Surrogate-model predictions

formula	case	functional	result
α-quartz O2Si	pair made of a K interstitial and a Na interstitial	ML-estimated HSE06 hybrid DFT	binding energy E_b for E_F = E_v + E_g/2 (isolated defects minus complex) -0.96 eV
monoclinic O2Zr	pair made of a Si substitutional on Zr and a H interstitial	ML-predicted HSE06 hybrid DFT	binding energy E_b for (Si_Zr–H_i)^- formed from Si_Zr^0 + H_i^- (isolated defects minus complex) 1.48 eV
alpha-Al2O3	pair made of a Cl substitutional on O and a Mn substitutional on Al	ML-estimated HSE06 hybrid DFT	binding energy E_b for (Cl_O–Mn_Al)^0 formed from Cl_O^+ + Mn_Al^- (isolated defects minus complex) 0.96 eV
monoclinic HfO2	pair made of a Mo substitutional on Hf and a Sc substitutional on Hf	ML-HSE06 hybrid DFT	binding energy E_b for (Mo_Hf–Sc_Hf)^2+ formed from Mo_Hf^2+ + Sc_Hf^0 (isolated defects minus complex) 0.13 eV